Surrogate-model predictions

ML-estimated HSE06 predicts that Hf_Zn-Nb_Zn in zinc-blende ZnS has an E_bind for Fermi energy at the valence band edge (positive means attraction) of -0.64 eV.
estimated HSE06 gives Cl_N-Mn_Ga in GaN (gallium(III) nitride) (remark: shallow levels aren't counted) a (2+/+) defect level above the top of the valence band of 0.7 eV.
ML-predicted HSE06 gives C_Ga-Te_As in GaAs (gallium(III) arsenide) an E_bind for (C_Ga-Te_As)⁰ from C_Ga⁻ + Te_As⁺ (positive means attraction) of 1.06 eV.
estimated HSE06 gives Ti on In's site next to Ti on In's site in bixbyite In2O3 (Ia-3) an E_bind for neutral defects (positive means attraction) of -0.25 eV.